Estimates for ideal, clean interfaces

| Crystal | Functional | Remark | Result |
|---|---|---|---|
| Ca(001) on VB(111) (CrB structure) | ML-r²SCAN+rVV10 | this method has passed no lab check, and failed one on pairs that react | work of interfacial separation per unit area 2.19 J m-2 |
| ZrB12(100) on an InPO4(011) substrate | ML-r²SCAN+rVV10 | this method failed a lab check: work of separation | interface separation energy 2.06 J m-2 |
| Sc2Se3(001) on an As2Te3(100) substrate | ML-r²SCAN+rVV10 | - | interface separation energy 0.26 J m-2 |
| RbLaSe2(10-14) on a SnTe(110) substrate | ML-r²SCAN+rVV10 | - | interface separation energy 0.47 J m-2 |